None of the values below was calculated or measured; each is a machine-learned estimate of what the named method would yield. Some random noise has been added.

Checked the ML-predicted HSE06 binding energy for one Ti atom in place of a host Y atom in the first coordination shell of substitutional Cu on the Y site in Y2O3 (Ia-3) (remark: all defects neutral) and got 4.72 eV.
Here the binding energy for the W_i defect and a single Au interstitial on neighbouring sites in zinc-blende GaSb (remark: all defects neutral) is given by ML-predicted HSE06 as 0.4 eV.
We consider Al occupying one Ca site directly beside the F vacancy in CaF2 (Fm-3m) (remark: all defects neutral), for which the ML-predicted HSE06 pair binding energy is 0.2 eV.
Based on ML-predicted HSE06, the pair binding energy for a pair of adjacent defects in BN (P63/mmc) comprising Cd on the B sublattice and interstitial Pt (remark: all defects neutral) is estimated at 5.5 eV.
The neutral complex binding energy obtained with ML-predicted HSE06 for the nearest-neighbour pair of interstitial Mo and Ta occupying one In site in zinc-blende InP is about 1.4 eV.
The ML-predicted HSE06 result for the neutral-pair binding energy (positive when the pair is more stable than its separate neutral parts) of θ-Al2O3 with the As-on-O substitution sitting right next to Be on the Al sublattice is 2.1 eV.
ML-predicted HSE06 | the nearest-neighbour configuration of substitutional Si on the N site and the W_Ga substitutional defect in wurtzite GaN | pair binding strength (energy by which the neutral pair lies below its separate neutral constituents) | about 1.1 eV
The value we adopt for the ML-predicted HSE06 binding energy (neutral pair relative to its separate neutral parts, positive if bound) of an interstitial vanadium atom next to Mn at a site normally held by Zr in ZrO2 (P21/c) is 6.31 eV.
The binding energy (energy released when two neutral defects form a neutral pair) for the 1NN complex of one Li atom in place of a host W atom with a single Li atom replacing W in monolayer WSe2, according to ML-predicted HSE06, is 0.6 eV.
The ML-predicted HSE06 pairing energy (isolated neutral defects minus neutral pair, positive if bound) for a vacancy on the O sublattice with a single Ru atom replacing Y as its nearest neighbour in Y2O3 (Ia-3) is 1.31 eV.
For fluorite CaF2 with the S-on-F substitution sitting right next to Ta on the Ca sublattice, the pair binding energy (neutral charge states, negative if unbound) at the ML-predicted HSE06 level of theory is about 6.53 eV.
Using ML-predicted HSE06, we find that the pair dissociation energy (energy needed to split the neutral pair into isolated neutral defects) for substitutional Si on the O site paired with In at a site normally held by Hf at nearest-neighbour distance in monoclinic HfO2 is 1.7 eV.
Note that the ML-predicted HSE06 defect-pair binding energy (all species neutral, positive for attraction) for HfZrO4 containing Pt occupying one Hf site and In on the Hf sublattice as nearest neighbours is 0.54 eV.
Applied to substitutional Cd on the W site paired with the Na_W substitutional defect at nearest-neighbour distance in bulk 2H-WS2, ML-predicted HSE06 gives the association energy (energy released on pairing, with all species neutral) as about 0.7 eV.
This section concerns the Ge-on-Si substitution and interstitial Co on neighbouring sites in 3C-SiC, whose neutral complex binding energy in ML-predicted HSE06 is 0.5 eV.
Note on the first-neighbour pair formed by Li at a site normally held by Ga and the Na_i defect in GaP: pair binding energy (energy of the isolated neutral defects minus that of the neutral pair) with ML-predicted HSE06 is 2.5 eV.
